Machine-learning estimates, not calculations

We ran ML-estimated r2SCAN+rVV10 on Pm-3m HfIr3(111) on I4/mcm CuAl2(110) and found that its work of interfacial separation is 4.79 J m-2. We ran ML-estimated r2SCAN+rVV10 on an orthorhombic SrSi<sub>6</sub>N<sub>8</sub>(100)/cubic RuSi(100) stack and found that its work of interfacial separation is 2.62 J m-2. When R-3m Sr2NBr(10-14) on Pnma Sr2Sn(001) is calculated with ML-estimated r2SCAN+rVV10, the work of interfacial separation is 0.75 J m-2. When a hexagonal Nb<sub>2</sub>GaC(0001)/C15 YPt<sub>2</sub>(110) stack is calculated with ML-estimated r2SCAN+rVV10, the work of interfacial separation is 4.52 J m-2. We ran ML-estimated r2SCAN+rVV10 on a cubic CoGa(110)/cubic LuPd(110) stack and found that its work of interfacial separation is 2.91 J m-2. We ran ML-estimated r2SCAN+rVV10 on an orthorhombic Pd<sub>3</sub>S(111)/tetragonal TaAs(001) stack and found that its work of interfacial separation is 3.99 J m-2. We ran ML-estimated r2SCAN+rVV10 on a trigonal La<sub>2</sub>O<sub>3</sub>(0001)/rock-salt TmN(100) stack and found that its work of interfacial separation is 1.1 J m-2. When a hexagonal Sc<sub>5</sub>Si<sub>3</sub>(10-10)/cubic BaMoO<sub>3</sub>(100) stack is calculated with ML-estimated r2SCAN+rVV10, the work of interfacial separation is 3.26 J m-2.